Rough figures, taken from calculations and perturbed at random

Calculations on interstitial S with charge -2 in monoclinic ZrO2 with approximate HSE06 (remark: r2SCAN's barrier changed by +0.90 eV from the smaller supercell to the larger, so it may not be converged in the cell's size; The r2SCAN search in 240 sites also met a path whose top is at only about 1.1 eV) yield a migration energy (within the (1 0 0) plane) of 2.19 eV.
With approximate HSE06, we obtain for a complex of a single Au atom replacing Si and a single B atom replacing Si at nearest-neighbour separation in diamond cubic Si in Fd-3m an equilibrium binding energy at the valence band's top of 0.48 eV.
With approximate HSE06, we obtain for an O vacancy beside Sn at an In site in InGaZnO4 in P2/m (an ordered alloy) a E_B (neutral) of 0.44 eV.
With approximate HSE06, we obtain for B on C's site next to interstitial F in 4H-SiC (remark: B_C–F_i(+4) may not be converged) a binding energy (Fermi level at the valence band's top) of 2.48 eV.
With approximate HSE06, we obtain for a nearest-neighbor pair of La in place of one Hf atom and B at a Si site in HfSiO4 in I41/amd a 0/-1 thermodynamic level (from VBM) of 1.4 eV.
Calculations on a complex of a S atom occupying a N site and Y on the Al site in wurtzite AlN with approximate HSE06 (remark: at or just beyond a band edge in HSE06) yield a 0/-1 charge-state transition energy above the VBM of 5.56 eV.
Calculations on a vacancy left by a missing Ga atom as a nearest neighbour of the As vacancy in CuAu-I ordered InGaAs2 in P-4m2 (an ordered alloy) with approximate HSE06 (remark: v_Ga can rearrange into a lower defect) yield a binding energy for E_F pinned at the conduction band's bottom of 1.7 eV.
With approximate HSE06, we obtain for the N monovacancy with B substituting for Ga as its nearest neighbour in wurtzite GaN a binding energy (attraction positive) for B_Ga(0) + v_N(+1) → B_Ga–v_N(+1) of 0.93 eV.